Estimates, from a fitted model

Columns: ML-estimated lattice parameter c [ångströms]; ML-estimated Debye characteristic temperature [kelvins]; ML-estimated volume per atom [Å^3]
Na2CoS2O [R-3m]: 17.54 300 18.4
Sr2Si3SnO9 [P-3c1]: 9.25 440 13.9
Bi1.72Sb0.28Te1.85Se1.15 [R-3m]: 34.34 170 32
Rb2TbBr6 [I41/amd]: 12.04 130 35
Sr2LiCuN2 (strontium lithium copper nitride) [P42/mnm]: 8.81 330 17.7
CdIn4Sb4S [R3m]: 44.81 190 32
Y3Co29Ge4B10 [P4/nmm]: 6.78 470 10.9
Zr2Al0.21Bi0.79C [P63/mmc]: 16.08 350 18.2